Machine-learning estimates, not calculations

1. TaO₂(100) [P4₂/mnm]/Ba₂Bi₂O₅(10-1) [P2₁/c] stack: ML-estimated r²SCAN+rVV10 (remark: this method failed a lab check: work of separation) work of separation 0.5 J/m²
2. WC(10-10) [P-6m2]/Co₂MnGe(100) [Fm-3m] stack: ML-estimated r²SCAN+rVV10 work of separation 5.5 J/m²
3. LaPb₃(100) [Pm-3m]/Tl(0001) [P6₃/mmc] stack: ML-estimated r²SCAN+rVV10 work of separation 1.1 J/m²
4. Cu(100) [Fm-3m]/TiH₂(101) [I4/mmm] stack: ML-estimated r²SCAN+rVV10 work of separation 2.5 J/m²
5. FeAl₃Si₂(100) [Pbcn]/Zr(10-11) [P6₃/mmc] stack: ML-estimated r²SCAN+rVV10 work of separation 3.5 J/m²
6. Cu(111) [Fm-3m]/Mg₃NF₃(100) [Pm-3m] stack: ML-estimated r²SCAN+rVV10 (remark: this method failed a lab check: work of separation) work of separation 1.2 J/m²
7. SrHg(100) [Pm-3m]/BeS(100) [F-43m] stack: ML-estimated r²SCAN+rVV10 (remark: this method failed a lab check: work of separation) work of separation 1.4 J/m²
8. ZrC(100) [Fm-3m]/BaAg₅(10-10) [P6/mmm] stack: ML-estimated r²SCAN+rVV10 work of separation 1.4 J/m²
9. Pnma NiGe(001) on Pnnm Pd2B(110): ML-estimated r²SCAN+rVV10 work of separation 2.4 J/m²
10. Fm-3m Al(100) on Pnma Ni2Si(101): ML-estimated r²SCAN+rVV10 work of separation 3.3 J/m²
11. Ti₃AlN(111) [Pm-3m]/AlAsO₄(0001) [P3₁21] stack: ML-estimated r²SCAN+rVV10 (remark: this method failed a lab check: work of separation) work of separation 3.8 J/m²
12. SnF₃(111) [Fm-3m]/HfGeTe₄(010) [Cmc2₁] stack: ML-estimated r²SCAN+rVV10 work of separation 0.2 J/m²
13. NbPd₃(101) [I4/mmm]/Si₂N₂O(110) [Cmc2₁] stack: ML-estimated r²SCAN+rVV10 (remark: this method failed a lab check: work of separation) work of separation 3.1 J/m²
14. NbIr₃(100) [Pm-3m]/Hf₂Ge(112) [I4/mcm] stack: ML-estimated r²SCAN+rVV10 work of separation 5 J/m²
15. Ru(10-10) [P6₃/mmc]/TiSi₂(111) [Fddd] stack: ML-estimated r²SCAN+rVV10 work of separation 4.7 J/m²
16. Li(110) on NbSi2(11−21) (C40 structure): ML-estimated r²SCAN+rVV10 (remark: this method has passed no lab check, and failed one on pairs that react) work of separation 2.2 J/m²